Estimates for ideal, clean interfaces

ML-r²SCAN+rVV10 run on MoP(10-11) (P-6m2)/CuScO2(10-10) (P63/mmc) junction (remark: this method failed a lab check: work of separation) finished: ideal work of separation = 1.16 J/m2
ML-r²SCAN+rVV10 run on Fe(110) (Im-3m)/In6S7(100) (P21/m) junction (remark: this method failed a lab check: work of separation) finished: ideal work of separation = 2.24 J/m2
ML-r²SCAN+rVV10 run on P21/m Ta2Se3(10-1) on Pmn21 Ag3AsS4(110) (remark: this method failed a lab check: work of separation) finished: ideal work of separation = 0.47 J/m2
ML-r²SCAN+rVV10 run on I4/mmm Pt2Si(100) on I4/m CsAgO(100) (remark: this method failed a lab check: work of separation) finished: ideal work of separation = 1.36 J/m2
ML-r²SCAN+rVV10 run on Fm-3m Al(100) on Pnma PdSi(011) finished: ideal work of separation = 2.1 J/m2
ML-r²SCAN+rVV10 run on Pm-3m PrCd(100) on Pm-3m LaMg(100) finished: ideal work of separation = 2 J/m2
ML-r²SCAN+rVV10 run on Mg(0001) (P63/mmc)/Bi(01-12) (R-3m) junction finished: ideal work of separation = 1.1 J/m2
ML-r²SCAN+rVV10 run on CuAu(101) deposited on V-terminated VB2(0001) (aluminium diboride structure) (remark: this method has passed no lab check, and failed one on pairs that react) finished: ideal work of separation = 4.05 J/m2
ML-r²SCAN+rVV10 run on LaCu2(10-11) (P6/mmm)/SrHfO3(001) (Pnma) junction (remark: this method failed a lab check: work of separation) finished: ideal work of separation = 1.4 J/m2
ML-r²SCAN+rVV10 run on Mo3Al2C(110) (P4132)/TaP(001) (I41md) junction finished: ideal work of separation = 4.73 J/m2
ML-r²SCAN+rVV10 run on FePt(001) (P4/mmm)/LaSeF(10-10) (P63/mmc) junction (remark: this method failed a lab check: work of separation) finished: ideal work of separation = 0.79 J/m2
ML-r²SCAN+rVV10 run on P42/mnm GeO2(100) on F-43m AlSb(100) finished: ideal work of separation = 1.19 J/m2
ML-r²SCAN+rVV10 run on F-43m ZnSe(110) on R-3m BaSiF6(11-20) finished: ideal work of separation = 0.2 J/m2
ML-r²SCAN+rVV10 run on Fm-3m Rh(110) on Pm-3m TiRu(111) finished: ideal work of separation = 5.79 J/m2
ML-r²SCAN+rVV10 run on Co2MnSi(110) (Fm-3m)/IrO2(100) (P42/mnm) junction finished: ideal work of separation = 3.15 J/m2
ML-r²SCAN+rVV10 run on Be(0001) on Sr-ended SrHfO3(010) (orthorhombic perovskite structure) (remark: this method failed a lab check: a work of adhesion's change between two substrates) finished: ideal work of separation = 1.01 J/m2
ML-r²SCAN+rVV10 run on Cu(001) deposited on Mo-terminated Mo3Si(110) (A15 structure) (remark: this method has passed no lab check, and failed one on pairs that react) finished: ideal work of separation = 3.93 J/m2
ML-r²SCAN+rVV10 run on AgScO2(0001) (R-3m)/SrHBr(001) (P4/nmm) junction finished: ideal work of separation = 0.47 J/m2
ML-r²SCAN+rVV10 run on Os(0001) deposited on ZrO2(110) (polar orthorhombic hafnia structure) (remark: this method failed a lab check: a work of adhesion's change between two substrates) finished: ideal work of separation = 1.97 J/m2
ML-r²SCAN+rVV10 run on Nb2AlC(0001) (P63/mmc)/Mo(110) (Im-3m) junction finished: ideal work of separation = 5.3 J/m2
ML-r²SCAN+rVV10 run on LaPd3(110) (Pm-3m)/Na(111) (Im-3m) junction finished: ideal work of separation = 1.71 J/m2
ML-r²SCAN+rVV10 run on LaPd3(100) (Pm-3m)/CuS2(100) (Pa-3) junction finished: ideal work of separation = 2.55 J/m2
ML-r²SCAN+rVV10 run on NaH(100) (Fm-3m)/Cu2ZnGeTe4(001) (I-4) junction finished: ideal work of separation = 0.65 J/m2
ML-r²SCAN+rVV10 run on P63/mmc Tm(10-10) on Pm-3m PrHg(110) finished: ideal work of separation = 1.98 J/m2